Estimated by a model fitted to DFT

zinc-blende ZnS, interstitial tellurium (Teᵢ) diffusion, q=0 by ML-predicted HSE06 hybrid DFT -> migration barrier 0.72 eV
ZnSe (space group F-43m), Zr migration by the interstitial mechanism, zinc-blende, charge +1 by surrogate r2SCAN meta-GGA -> migration barrier 1.38 eV
GaP (space group F-43m), Sb migration by the interstitial mechanism, zinc-blende, charge +1 by estimated r2SCAN meta-GGA -> migration barrier 0.92 eV
InGaAs2 (space group P-4m2), Li migration by the interstitial mechanism, ordered zinc-blende, charge +1 by estimated r2SCAN meta-GGA -> migration barrier 0.49 eV